These calculated values have been blurred a little, so none is exact

approximate DFT-r2SCAN predicts that migration of the F_{O}–Vac_{O} pair in rutile GeO2 (q = +3) (remark: The guest and the vacancy have formal charges of one sign, so they may repel, and be kept together only by the definition) has an E_mig along [0 0 1] of 2.18 eV.

approximate DFT-HSE06 gives Si_{Hf}-H_{i} in HfO2 (Pca2_1, no. 29) an Ec − ε(+/−) of 3.03 eV.

approximate DFT-HSE06 gives Si on La's site next to Si on La's site in hexagonal La2O3 (P-3m1) a pair binding energy for Si_{La}^{•} + Si_{La}^{•} ⇌ (Si_{La}–Si_{La})^{••} (> 0 is attractive) of -0.21 eV.

approximate DFT-HSE06 gives C_{N}-P_{Si} in Si2N2O (Cmc2_1, no. 36) a pair binding energy for Fermi level in the middle of the gap (> 0 is attractive) of 1.86 eV.

approximate DFT-HSE06 gives Ga_{Si}-H_{i} in 4H-SiC a pair binding energy for Ga_{Si}′ + H_{i}^{•} ⇌ (Ga_{Si}–H_{i})^{×} (> 0 is attractive) of 1.27 eV.

approximate DFT-HSE06 gives C on O's site next to C on Si's site in α-quartz SiO2 (P3221) (remark: C_O–C_Si(+4) may not be converged; the host may rearrange around C_O–C_Si(+4)) a pair binding energy for Fermi level at the valence band maximum (> 0 is attractive) of 2.99 eV.

approximate DFT-HSE06 predicts that Si on Ga's site next to a vacancy of Ga in beta-Ga2O3 (C2/m) (remark: Si_Ga–v_Ga(+2) can rearrange into a lower defect; the host may rearrange around Si_Ga–v_Ga(+2); Si_Ga–v_Ga can rearrange into a lower defect; v_Ga(+1) can rearrange into a lower defect; the host may rearrange around v_Ga(+1); v_Ga can rearrange into a lower defect) has a pair binding energy for Si_{Ga}^{•} + Vac_{Ga}^{•} ⇌ (Si_{Ga}–Vac_{Ga})^{••} (> 0 is attractive) of -0.36 eV.

approximate DFT-HSE06 gives F_{N}-P_{N} in GaN an ε(2+/0) − Ev of 2.38 eV.

approximate DFT-r2SCAN gives P migration by the interstitial mechanism in LiTaO3 (R3c) (rhombohedral, charge +5) (remark: In r2SCAN a form with the displaced host atom further from the guest, or the host further rearranged, lies up to 1.1 eV below the lowest compact form; The lowest form's or the saddle's largest moves, in the smaller cell and then in HSE06, add up to over 0.8 Å, so HSE06's value is less sure) a ΔEm for 3D migration of 2.42 eV.

approximate DFT-HSE06 gives Al_{Zn}-Vac_{In} in InGaZnO4 (P2/m, no. 10) (alloy in an ordered configuration) (remark: Al_Zn–v_In can rearrange into a lower defect) an ε(−/2−) − Ev of 0.62 eV.

approximate DFT-r2SCAN predicts that migration of the fluorine interstitial in ZnTe (q = -1) has a ΔEm for 3D migration of 0.98 eV.

approximate DFT-HSE06 gives Al_{B}-Vac_{B} in h-BN (remark: Al_B–v_B(0) has rearranged away from the named sites; v_B can rearrange into a lower defect) a pair binding energy for Al_{B}^{×} + Vac_{B}^{×} ⇌ (Al_{B}–Vac_{B})^{×} (> 0 is attractive) of 2.74 eV.

approximate DFT-HSE06 gives Si on Ga's site next to Zn on Ga's site in CuAu-I ordered InGaAs2 (P-4m2) (an ordered alloy) a pair binding energy for neutral defects (> 0 is attractive) of 0.93 eV.

approximate DFT-HSE06 gives Ga on Hf's site next to Sr on Hf's site in HfZrO4 (Pc) (an ordered alloy) (remark: the host may rearrange around Ga_Hf–Sr_Hf(-1)) a pair binding energy for Ga_{Hf}′ + Sr_{Hf}^{×} ⇌ (Ga_{Hf}–Sr_{Hf})′ (> 0 is attractive) of 1.61 eV.

approximate DFT-r2SCAN predicts that migration of the bromine interstitial in ZnO (q = +1) (remark: In r2SCAN a form with the displaced host atom further from the guest, or the host further rearranged, lies up to 0.2 eV below the lowest compact form) has a migration energy for two-dimensional diffusion in the (0 0 1) plane of 0.01 eV.

approximate DFT-HSE06 predicts that Ti on In's site next to a vacancy of O in bixbyite In2O3 (Ia-3) has a pair binding energy for Fermi level in the middle of the gap (> 0 is attractive) of -0.56 eV.

approximate DFT-HSE06 gives interstitial H next to interstitial N in wurtzite AlN (P63mc) a pair binding energy for H_{i}^{•} + N_{i}^{×} ⇌ (H_{i}–N_{i})^{•} (> 0 is attractive) of 1.02 eV.

approximate DFT-r2SCAN gives migration of the oxygen interstitial in zinc-blende ZnS (q = 0) a ΔEm for 3D migration of 1.72 eV.

approximate DFT-HSE06 gives Cl on O's site next to N on O's site in monoclinic ZrO2 (P21/c) (remark: Cl_O–N_O(+5) may not be converged) a pair binding energy for Cl_{O}^{•} + N_{O}^{••••} ⇌ (Cl_{O}–N_{O})^{•••••} (> 0 is attractive) of -0.24 eV.

approximate DFT-HSE06 predicts that Vac_{Al}-H_{i} in α-Al2O3 (remark: v_Al can rearrange into a lower defect) has a pair binding energy for Vac_{Al}′′ + H_{i}^{•} ⇌ (Vac_{Al}–H_{i})′ (> 0 is attractive) of 2.56 eV.

approximate DFT-HSE06 predicts that B_{Si}-Si_{N} in β-Si3N4 (remark: B_Si–Si_N(0) can rearrange into a lower defect; B_Si–Si_N(-2) can rearrange into a lower defect; B_Si–Si_N can rearrange into a lower defect) has an ε(0/2−) − Ev of 4.37 eV.

approximate DFT-HSE06 gives O_{F}-Vac_{Ca} in CaF2 (Fm-3m, no. 225) (remark: the host may rearrange around O_F–v_Ca(-1); O_F–v_Ca can rearrange into a lower defect; the host may rearrange around v_Ca(0)) a pair binding energy for neutral defects (> 0 is attractive) of 0.81 eV.

approximate DFT-HSE06 predicts that the H_{i} defect in cuprite (Cu2O) (remark: the host may rearrange around H_i(-1)) has an ε(0/−) − Ev of 1.22 eV.

approximate DFT-HSE06 gives B_{Si}-P_{Si} in HfSiO4 (I4_1/amd, no. 141) an ε(+/0) − Ev of 1.25 eV.

approximate DFT-HSE06 gives O on As's site next to interstitial H in zinc-blende GaAs (F-43m) an ε(2+/0) − Ev of 0.54 eV.

approximate DFT-HSE06 predicts that Ge on C's site next to interstitial H in C (Fd-3m) (remark: Ge_C–H_i(0) is lower with its parts further apart) has a pair binding energy for neutral defects (> 0 is attractive) of -0.09 eV.

approximate DFT-r2SCAN gives Hf migration by the interstitial mechanism in GaSb (F-43m) (zinc-blende, charge +1, unpaired electrons: 3) (remark: If the spin changes on the way, to 1 unpaired electrons, the barrier in r2SCAN could be as low as 1.19 eV) a ΔEm for 3D migration of 1.44 eV.

approximate DFT-HSE06 predicts that Ca_{Y}-Zr_{Y} in bixbyite Y2O3 has a pair binding energy for Ca_{Y}′ + Zr_{Y}^{•} ⇌ (Ca_{Y}–Zr_{Y})^{×} (> 0 is attractive) of 0.25 eV.

approximate DFT-HSE06 predicts that Ta on Mo's site next to a vacancy of S in 2H-MoS2 (P63/mmc) has a pair binding energy for Fermi level in the middle of the gap (> 0 is attractive) of 0.23 eV.

approximate DFT-HSE06 gives N_{O}-N_{O} in rutile SnO2 (P4_2/mnm, no. 136) (remark: N_O(+5) can rearrange into a lower defect; N_O(+5) may not be converged; the host may rearrange around N_O(+5)) a pair binding energy for Fermi level at the valence band maximum (> 0 is attractive) of -1.17 eV.

approximate DFT-HSE06 predicts that Vac_{Si}-O_{i} in zinc-blende SiGe (F-43m, no. 216) (alloy in an ordered configuration) (remark: v_Si–O_i(0) can rearrange into a lower defect) has a pair binding energy for neutral defects (> 0 is attractive) of 1.04 eV.

approximate DFT-HSE06 predicts that Se_{P}-Zn_{In} in InP has a pair binding energy for neutral defects (> 0 is attractive) of 1.84 eV.